Estimates, from a fitted model

# ML-estimated mean atomic volume [Å³]; ML-estimated bulk modulus K [GPa]; ML-estimated Debye temperature [K]; ML-estimated highest phonon frequency [cm^-1]
Ga0.98Hg0.02Sb0.9Te0.1 is 28.6 56 254 233
Nd6P17S6 is 20.4 81 359 449
SrZr2NiH8 is 9.79 66 437 1485
Rb7O is 70.3 3.75 72.1 191
NiSrN2O7 is 12.10 47.5 334 1465
NH5GaP3S10 is 19.13 15.9 245 1909
LuZr0.6Ti0.4Sb is 23.3 84 226 213
HYbSiO4 is 10.79 121 491 1735
Ag4Li2Te3 (C2/m) is 23.0 41.2 153 262
Nb9O25W is 13.75 155 462 976
SnK2H2O3F4 is 14.00 27.7 276 1854
RbEu2CuSe4 is 26.9 44.3 193 197
Al0.98Sb0.02Ni2 (P63/mmc) is 11.64 173 442 367
SbGeBO5 is 12.38 63 417 1060
NiYb3C4 (Immm) is 13.40 131 342 1004
Sn5CoCe is 23.7 76 236 213